Surrogate-model predictions

Task: estimate the surrogate DFT-HSE06 result for P on Si's site next to interstitial K in alpha-quartz SiO2 [P3221].
Answer: complex binding energy (P_Si[-1] + K_i[-1] ⇌ (P_Si-K_i)[-2], energy released on pairing) 0.51 eV

Task: estimate the ML-predicted DFT-HSE06 result for a nearest-neighbor As_O–Ag_Zn pair in B4 ZnO.
Answer: complex binding energy (Ag_Zn[-1] + As_O[-1] ⇌ (Ag_Zn-As_O)[-2], energy released on pairing) -0.37 eV

Task: estimate the ML-predicted DFT-HSE06 result for Sr on Ca's site next to Ti on Ca's site in CaF2 [Fm-3m] (remark: shallow levels aren't counted).
Answer: (+1/0) thermodynamic transition level above the valence band edge 6.38 eV

Q: What does surrogate DFT-HSE06 give for a nearest-neighbor V_Ga–Na_Ga pair in zinc-blende GaP?
A: The complex binding energy (Fermi energy at the valence band edge, energy released on pairing) is 1.71 eV.